Approximate values from a learned model for materials that may not exist:

Crystal & Symmetry & Method & Reflectance below the gap \\
\hline
Cs$_6$GeTe$_7$As$_3$ & Pm & ML-HSE06 & 0.16 \\